Properties predicted by machine learning for real and hypothetical materials (not simulated directly)

Calculations on YPtIn2 (Cmcm) with ML-r²SCAN yield a room-temperature resistivity of 23 micro-ohm cm. With ML-r²SCAN, we obtain for GeLa₈S₃Te₄ (R3̄m, No. 166) a room-temperature resistivity of 50 micro-ohm cm. With ML-r²SCAN, we obtain for intermetallic Ca₂Mg₇Al₁₀Ag₇ (R3̄m, No. 166) a room-temperature resistivity of 17 micro-ohm cm. Calculations on intermetallic MgScSrCu₆ (P6mm, No. 183) with ML-r²SCAN yield a room-temperature resistivity of 21 micro-ohm cm. With ML-r²SCAN, we obtain for lanthanum manganese carbide (La₂Mn₂C₃) (C2/m, No. 12) a room-temperature resistivity of 95 micro-ohm cm. Calculations on ScTiIr2 (P63/mmc) with ML-r²SCAN yield a room-temperature resistivity of 35 micro-ohm cm. With ML-GGA-PBEsol, we obtain for intermetallic CoRu₅ (P6̄m2, No. 187) a room-temperature resistivity of 15 micro-ohm cm. Calculations on intermetallic Sc₂VCo₃ (R3̄m, No. 166) with ML-r²SCAN yield a room-temperature resistivity of 17 micro-ohm cm. With ML-r²SCAN, we obtain for Cu2IrRh2Sc (P-3m1) a room-temperature resistivity of 20 micro-ohm cm. Calculations on AlGaInLa₂Pt₆ (P1, No. 1) with ML-PBEsol + SOC yield a room-temperature resistivity of 53 micro-ohm cm. With ML-PBEsol + SOC, we obtain for intermetallic Sc₃PtMg₂ (P3̄m1, No. 164) a room-temperature resistivity of 69 micro-ohm cm. Calculations on Sc3FeCu4Sb12 (Cmcm) with ML-GGA-PBEsol yield a room-temperature resistivity of 51 micro-ohm cm. With ML-r²SCAN, we obtain for intermetallic Ca₂NiGa₃ (Fmmm, No. 69) a room-temperature resistivity of 27 micro-ohm cm. Calculations on intermetallic Mo₅Pt₃ (Cmmm, No. 65) with ML-r²SCAN yield a room-temperature resistivity of 32 micro-ohm cm. With ML-GGA-PBEsol, we obtain for intermetallic ZrRhIn (P6̄2m, No. 189) a room-temperature resistivity of 98 micro-ohm cm. With ML-r²SCAN, we obtain for LaSn4Bi2Pd2 (P4/mmm) a room-temperature resistivity of 52 micro-ohm cm.